At the ML-r2SCAN on a learned potential's paths level, V_{Ba} migration in ordered Ba0.25Sr0.75ZrO3 (P4/mmm, no. 123) (ion charge: 2, path: the easiest) shows a migration barrier of 4.17 eV.
According to ML-r2SCAN on a learned potential's paths, O migration by the vacancy mechanism in La2O3 (Ia-3) (charge: -2, path: the easiest) has a migration barrier of 0.75 eV.
At the ML-r2SCAN on a learned potential's paths level, V_{O} migration in LaCeO2 (P-6m2, no. 187) (path: the easiest) shows a migration barrier of 1.68 eV.
At the ML-HSE06 on a learned potential's paths level, F migration by the interstitial mechanism in Rb2GeF6 (I-42m) (charge: -1, path: the easiest) shows a migration barrier of 0.08 eV.
According to ML-r2SCAN on a learned potential's paths, V_{In} migration in ordered Ga0.5In0.5P (I-42d, no. 122) (ion charge: 3, path: the easiest) has a migration barrier of 1.67 eV.
According to ML-HSE06 on a learned potential's paths, Li interstitial migration in Na2Li2Mn2P2S (I4mm, no. 107) (ion charge: 2, path: the easiest) has a migration barrier of 0.36 eV.
According to ML-r2SCAN on a learned potential's paths, Vac_{V} migration in V5Cu3Si2O16 (P2, no. 3) (ion charge: 2, path: the easiest) has a migration barrier of 1.96 eV.
According to ML-HSE06 on a learned potential's paths, V_{Mn} migration in Bi2MnO4 (P4/ncc, no. 130) (ion charge: 2, path: the easiest) has a migration barrier of 1.27 eV.
According to ML-r2SCAN on a learned potential's paths, V_{Ni} migration in CoNi3 (Pm-3m, no. 221) (path: the easiest) has a migration barrier of 1.19 eV.
At the ML-r2SCAN+rVV10 on a learned potential's paths level, Se migration by the interstitial mechanism in LaSnSe (P4/nmm) (path: the easiest) shows a migration barrier of 0.37 eV.
According to ML-r2SCAN on a learned potential's paths, V_{O} migration in Pr2O(CN2)2 (C2/c, no. 15) (ion charge: -2, path: the easiest) has a migration barrier of 1.58 eV.
At the ML-HSE06 on a learned potential's paths level, V_{Si} migration in Er5Si2Te2 (Cmce, no. 64) (ion charge: 3, path: the easiest) shows a migration barrier of 2.07 eV.
At the ML-r2SCAN+rVV10 on a learned potential's paths level, Th interstitial migration in Th5CdAs4 (I4/m, no. 87) (path: the easiest) shows a migration barrier of 0.94 eV.
According to ML-r2SCAN on a learned potential's paths, V_{Ca} migration in Ca3CdS4 (I4mm, no. 107) (ion charge: 1, path: the easiest) has a migration barrier of 1.16 eV.
According to ML-r2SCAN on a learned potential's paths, Ga interstitial migration in BaMg3Ga (I4mm, no. 107) (path: the easiest) has a migration barrier of 0.53 eV.
According to ML-r2SCAN on a learned potential's paths, Pb interstitial migration in ordered PbZr0.5Ti0.5Se3 (Amm2, no. 38) (ion charge: 2, path: the easiest) has a migration barrier of 0.44 eV.
At the ML-r2SCAN+rVV10 on a learned potential's paths level, Mg migration by the vacancy mechanism in MgCaSe2 (P-4m2) (charge: 2, path: the easiest) shows a migration barrier of 0.70 eV.
At the ML-r2SCAN on a learned potential's paths level, V_{C} migration in CuCN2 (copper carbodiimide) (Cc, no. 9) (ion charge: 3, path: the easiest) shows a migration barrier of 1.07 eV.
According to ML-HSE06 on a learned potential's paths, Li interstitial migration in LiHgO (I4/mmm, no. 139) (ion charge: 2, path: the easiest) has a migration barrier of 0.38 eV.
At the ML-r2SCAN+rVV10 on a learned potential's paths level, V_{Ca} migration in CaSb3S2F18 (P-1, no. 2) (ion charge: 2, path: the easiest) shows a migration barrier of 1.67 eV.
According to ML-HSE06 on a learned potential's paths, Cl interstitial migration in Si2O3Cl2 (R-3, no. 148) (ion charge: 2, path: the easiest) has a migration barrier of 0.48 eV.
At the ML-r2SCAN+rVV10 on a learned potential's paths level, V_{Te} migration in PbGeTe2 (P4/mmm, no. 123) (ion charge: -2, path: the easiest) shows a migration barrier of 1.02 eV.
According to ML-HSE06 on a learned potential's paths, Zn migration by the vacancy mechanism in CdZn4Se5 (I-4m2) (charge: 2, path: the easiest) has a migration barrier of 1.23 eV.
At the ML-r2SCAN on a learned potential's paths level, Co interstitial migration in LaCoC2 (Amm2, no. 38) (path: the easiest) shows a migration barrier of 1.02 eV.